Estimates, from a fitted model

Columns: ML-estimated thermal conductivity [W/(m K)]; ML-estimated shear modulus [GPa]
SiBr1.32I2.68 is 0.70 4.4
Co₁.₁CuSn₀.₉S₄ is 2.1 34
GaNaO8Si3 [P-1] is 2.4 32
La₂Er₆AgSbS₁₄ is 0.80 33
Hg₃BiBS₆ is 0.48 14
Cu₃NbS₃.₈₃Se₀.₁₇ is 3.6 25
CsKSi4FeO10 is 1.7 26
BN₀.₀₁P₀.₉₉ is 210 160
Cu₀.₀₁Ag₀.₉₉GaS₂ is 1.3 21
MoTe₄V₄ is 2.5 32
KAg5Te3 is 0.21 11
CaFPbLaO₃ is 1.7 35
Li₂PtSe₂ [Cmc2₁, No. 36] is 1.9 17
AgLuSe₂ is 1.0 24
CsScTe₂ is 1.2 18
Li₂Mg₂GeS₅ is 3.4 19
Fe₄Te₃O₁₂ is 3.1 41
Pb₂Co₃C₄O₁₃ is 2.1 38
Zn₀.₉₂Be₀.₀₈Se is 6.0 30
Si₃Bi₄S₁₂ is 0.9 19
Ca₂EuBi₂ is 2.4 22
NiSbOs [F4̄3m, No. 216] is 17 73
CaBe₂Sb₂ is 7.3 32
Mg₀.₇₆Zn₀.₂₄O is 10 110